Q: What does ML-r2SCAN+rVV10 with HSE06 band edges give for F-43m AlSb(110) on Pnma LaGaO3(100)?
A: The valence offset (film less substrate) is 3.71 eV.

Task: estimate the ML-r2SCAN+rVV10 result for hexagonal CdSe(0001)A covered by VH₂(111) (remark: this method failed a lab check).
Answer: work of separation 0.63 J/m²

Task: estimate the ML-HSE result for Li₄MgSi₆N₁₀ in P1, no. 1.
Answer: predicted band gap 5.61 eV

Task: estimate the ML-r²SCAN result for In₄CoCu₈Si₅ in I4̄m2, no. 119.
Answer: plasma frequency 4.16 eV

Task: estimate the ML-r²SCAN result for the (0001) surface of HgCuS in R-3m.
Answer: surface energy 0.12 J/m2

Q: What does ML-r2SCAN+rVV10 give for AgAuHg in P3m1, no. 156?
A: The bulk modulus is 104 GPa.

Task: estimate the ML-r2SCAN+rVV10 result for LiZnP(110) covered by ZnSiAs₂(110) (remark: this method failed a lab check).
Answer: work of separation 1.53 J/m²

Q: What does ML-r2SCAN+rVV10 with HSE06 band edges give for a K antisite on the Pu site in KCuPu₂S₄ in Cmcm, no. 63 (under the most favorable growth conditions for the defect) (remark: further charges may be stable)?
A: The formation energy with Fermi level in mid gap is 0.80 eV.